FeRh5Ir6 in Immm, (017) surface
functional: an ML model of the study of adsorption in HSE06 (starting from r2SCAN's structures)
E_ad of H using HSE06: -0.71 eV

WGaSbO6 in P4_2nm
functional: ML-r2SCAN+U and HSE06
electronic contribution to the dielectric constant: 5.22

KPdCS4 in I4/mcm
functional: ML-HSE
electronic contribution to the dielectric constant: 4.47

ThOTe in P4/nmm
functional: ML-r²SCAN
ε_elec from r2SCAN: 8.5

I41md NbP(101) on R-3m B6P(10-11)
functional: ML-r2SCAN+rVV10 with HSE06 band edges
remark: this method failed a lab check
n-type barrier height: 1.34 eV

monolayer BiOBr contacted by Al(111)
functional: ML-r2SCAN+rVV10 with HSE06 band edges
remark: this method failed a lab check
n-type barrier height: -0.36 eV

Bi3ScTe6 in R-3m, interstitial scandium diffusion, ion charge: 3, path: the easiest
functional: ML-HSE06 on a learned potential's paths
activation barrier for hopping: 1.29 eV

Nb2Sc2C3 in C2/m
functional: ML-r²SCAN
plasma frequency: 3.21 eV

amorphous SiO2/HfO2 with an oxide layer of 50% Li and 50% Dy
functional: ML-r²SCAN
remark: a learned potential made the glass; this method failed a lab check; the HfO2 is largely crystalline
threshold-voltage change (ΔV_TH): -0.673 V

Ru3Ta2Mg in C2
functional: ML-r²SCAN
E_form: -0.44 eV per atom

CuYCaSeS2 in Cmcm, at 300 kelvin
functional: ML-r²SCAN
lattice thermal conductivity without isotope scattering: 2.33 W/mK

CuTaP2 in Pmna, (010) surface plane
functional: ML-r²SCAN
CO adsorption energy using the regularized-restored SCAN (r²SCAN) functional: -1.04 eV